cubic Mg$_3$B$_2$N$_4$ in #199 was studied in ML-HSE06, where its estimated direct band gap equals 4.18 eV.

Within ML-r2SCAN+U, hexagonal Cs$_4$Cr$_8$Pd$_3$RuO$_{24}$ in #173 is found to have an estimated direct band gap of 0.60 eV.

Within ML-HSE06, rhombohedral K$_{11}$Mg$_{11}$Fe$_3$AlO$_3$F$_{39}$ in #146 is found to have an estimated direct band gap of 4.13 eV.

monoclinic KErO$_2$ in #15 was studied in ML-HSE06 (remark: 4f levels left out), where its estimated direct band gap equals 5.80 eV.